These calculated values have been blurred a little, so none is exact

According to approximate HSE06, the Sn_Hf-F_i complex in monoclinic HfO2 (remark: Sn_Hf–F_i can rearrange into a lower defect; F_i can rearrange into a lower defect) has a binding energy (positive if they attract) (Sn_Hf(-2) + F_i(-1) → Sn_Hf–F_i(-3)) of 0.09 eV.